O9RhSb3 (C2/c, monoclinic) by ML-r2SCAN shifted to the HSE06 gap → zero-frequency electronic birefringence Δn(0) 0.128
CuScTi2N4 (P-3m1) by ML-r2SCAN shifted to the HSE06 gap → zero-frequency electronic birefringence Δn(0) 0.205
MgO3Pb3Se6 (P-1, triclinic) by ML-r2SCAN shifted to the HSE06 gap → zero-frequency electronic birefringence Δn(0) 0.57
ZnAg2RuCl8 (P21) by ML-r2SCAN shifted to the HSE06 gap → zero-frequency electronic birefringence Δn(0) 0.37